Approximate values from a learned model (not first-principles results):

B23H24Cl2CoN5O2P (P1)
functional: ML-HSE
predicted Eg: 3.4 eV

monocalcium gallate (Pnma)
functional: ML-HSE06 with spin-orbit coupling
predicted Eg: 5.1 eV

lithium indium sulfide (I-42d)
functional: ML-HSE
predicted Eg: 3.3 eV

RaAg2S2 (radium silver sulfide) (P-1)
functional: ML-HSE
predicted Eg: 1.9 eV

SrSc2SiO6 (P4/nmm)
functional: ML-GW (G0W0@r2SCAN)
predicted Eg: 5.9 eV

GeTeSe (I212121)
functional: ML-HSE
predicted Eg: 1.2 eV

Fe5Cd4O14 (iron cadmium oxide) (P-1)
functional: ML-HSE
predicted Eg: 1.2 eV

C13H20Cl2N4Ca (P-1)
functional: ML-HSE
predicted Eg: 4.6 eV